Surrogate-model predictions

formula & symmetry & system & functional & result \\
\hline
zircon-type ZrSiO4 & - & Cu–B defect pair (Cu_i–B_Si) & estimated DFT-HSE06 & binding energy (> 0 is attractive) for B_Si⁻ + Cu_i²⁺ ⇌ (B_Si–Cu_i)⁺ 1.81 eV \\
β-gallium oxide & - & W–N defect pair (WGa–NO) & ML-estimated DFT-HSE06 & binding energy (> 0 is attractive) for Fermi level at the conduction band minimum 0.19 eV \\
4H-silicon carbide & - & O–Sc defect pair (O_i–Sc_Si) & estimated DFT-HSE06 & binding energy (> 0 is attractive) for Sc_Si⁻ + O_i²⁻ ⇌ (Sc_Si–O_i)³⁻ -0.15 eV \\
ordered Hf0.5Zr0.5O2 & Pc & vacancy–Al defect pair (VZr–AlHf), long-range-ordered alloy & estimated DFT-HSE06 & binding energy (> 0 is attractive) for Al_Hf⁰ + v_Zr⁰ ⇌ (Al_Hf–v_Zr)⁰ 1.06 eV \\
2H-tungsten disulfide & P63/mmc & Si–O defect pair (SiW–OS) & surrogate DFT-HSE06 & binding energy (> 0 is attractive) for neutral pair from neutral constituents 0.2 eV \\
o-hafnium oxide & Pca21 & Ti–Ag defect pair (TiHf–AgHf) & ML-DFT-HSE06 & binding energy (> 0 is attractive) for Ag_Hf³⁻ + Ti_Hf⁰ ⇌ (Ag_Hf–Ti_Hf)³⁻ 0.38 eV \\
gallium arsenide & - & Sb–S defect pair (SbGa–SAs) & ML-DFT-HSE06 & binding energy (> 0 is attractive) for neutral pair from neutral constituents 0.37 eV \\
alpha-alumina & R-3c & La–Ga defect pair (LaAl–GaAl) & ML-estimated DFT-HSE06 & binding energy (> 0 is attractive) for Fermi level at the valence band maximum 0.02 eV \\
monoclinic zirconia & - & Si–B defect pair (SiZr–BZr) & estimated DFT-HSE06 & binding energy (> 0 is attractive) for B_Zr⁻ + Si_Zr⁰ ⇌ (B_Zr–Si_Zr)⁻ 0.83 eV \\
cadmium telluride & - & Cu–As defect pair (CuCd–AsTe) & ML-DFT-HSE06 & binding energy (> 0 is attractive) for As_Te⁺ + Cu_Cd⁰ ⇌ (As_Te–Cu_Cd)⁺ 0.33 eV \\
silicon & - & Pd–Al defect pair (PdSi–AlSi) & ML-estimated DFT-HSE06 & binding energy (> 0 is attractive) for neutral pair from neutral constituents 1.27 eV \\
zinc oxide & - & Ga–F defect pair (GaO–FO) & ML-estimated DFT-HSE06 & binding energy (> 0 is attractive) for neutral pair from neutral constituents 2.2 eV \\
alpha-quartz silica & P3221 & Cr–C defect pair (Cr_i–C_O) & ML-estimated DFT-HSE06 & binding energy (> 0 is attractive) for C_O⁰ + Cr_i⁰ ⇌ (C_O–Cr_i)⁰ 3.69 eV \\
gallium nitride & - & Li–Hf defect pair (LiGa–HfGa) & surrogate DFT-HSE06 & binding energy (> 0 is attractive) for Fermi level at the conduction band minimum 1.19 eV \\
β-silicon nitride & P63/m & Fe–Hf defect pair (Fe_i–Hf_Si) & ML-predicted DFT-HSE06 & binding energy (> 0 is attractive) for Hf_Si⁰ + Fe_i⁰ ⇌ (Hf_Si–Fe_i)⁰ 0.62 eV \\
diamond (carbon) & - & K–S defect pair (K_i–S_C) & surrogate DFT-HSE06 & binding energy (> 0 is attractive) for neutral pair from neutral constituents 2.55 eV \\